Values estimated by a neural network for materials that may not exist (not first-principles results).

When a film of C15 ScNi2 (100) on orthorhombic Rb2PtS2 (011), fit 2 is calculated with ML-r²SCAN+rVV10 (remark: this method failed a lab check), the work of separation is 1.20 J/m².

When a-(Ga2O3)0.51(Al2O3)0.44(Ta2O5)0.05 is calculated with ML-r2SCAN (remark: a learned potential made the glass), the predicted gap with tail states is 3.58 eV.

We ran ML-r2SCAN on Hf3Mn2AlCo2 (P-6) and found that its bulk modulus is 121 GPa.

We ran ML-r2SCAN on Sc2S3 (C2/c) and found that its predicted band gap is 1.38 eV.

We ran ML-r²SCAN+rVV10 on Pnma Ni2Si(101) on F-43m GaN(100) (remark: this method failed a lab check) and found that its work of separation is 3.91 J/m².

We ran ML-r2SCAN on TiMgB4 (Immm) and found that its predicted band gap is 0.00 eV.

When Lu2RuCu3Pt4 (P-4m2) is calculated with ML-r2SCAN, the bulk modulus is 172 GPa.

When Sr24Hf5CdO36 (P1) is calculated with ML-r²SCAN0, the formation energy is -3.11 eV/atom.

We ran ML-r²SCAN with HSE06's shift on amorphous Ge24Sb33Sn11Se32 (remark: a learned potential made the glass; this method failed a lab check) and found that its predicted Tauc gap is 0.34 eV.

We ran ML-r2SCAN on Mg2Al5 (C2/m) and found that its plasma frequency is 8.77 eV.

When amorphous Ge23Sb7Se53Te17 is calculated with ML-r²SCAN with HSE06's shift (remark: a learned potential made the glass; this method failed a lab check), the predicted Tauc gap is 1.28 eV.

When Ca2Cu3Ni12As11 (P3m1) is calculated with ML-HSE06, the predicted band gap is 0.00 eV.

We ran ML-HSE06 on Zn on Mg's site in SrMg2N2 (P-3m1) (remark: further charges may be stable) and found that its transition level above valence band (+1/0) is 0.15 eV.

When YPSe2S2 (P-1) is calculated with ML-HSE06, the electronic permittivity is 5.21.

When ordered CuTe0.75S0.25 (Pmm2) is calculated with ML-r²SCAN+rVV10, the shear modulus is 13.2 GPa.

When KGdCd2Te2S2 (P-3m1) is calculated with ML-r²SCAN+rVV10, the shear modulus is 17.2 GPa.

We ran ML-r²SCAN+U on NaLiUBr6 (P-31c) and found that its hole mass is 13.7 m_e.

When a-(Li2O)0.7(Nb2O5)0.3 is calculated with ML-r2SCAN (remark: a learned potential made the glass), the static dielectric constant is 14.8.

We ran ML-r²SCAN with HSE06 band edges on H-terminated diamond (111) covered by InBi (remark: this method failed a lab check) and found that its electron barrier is 4.81 eV.

We ran ML-r²SCAN+U on Sr4Mn2Al2O11 (Fmmm) and found that its hole mass is 1.70 m_e.

When an amorphous SiO2/HfO2 gate stack with 75% Ti–25% Sc oxide dipole layer is calculated with ML-r2SCAN (remark: a learned potential made the glass; this method failed a lab check; the HfO2 is largely crystalline), the threshold shift is -0.066 V.

We ran ML-r²SCAN+rVV10 on the Ag (110)/1L WSSe (Se side down) contact and found that its unrelaxed work of separation is 0.67 J/m².

When an O-on-F substitution (O_F) in α-PbO2-type MgF2 (defect formation energy minimized over growth conditions) is calculated with ML-r²SCAN with HSE06 band edges (remark: further charges may be stable), the formation energy with Fermi level in mid gap is 1.65 eV.

When SrCr4Ge5S13 (P2_1/c) is calculated with ML-r2SCAN (remark: without LO-TO splitting), the highest zone-center phonon is 393 cm-1.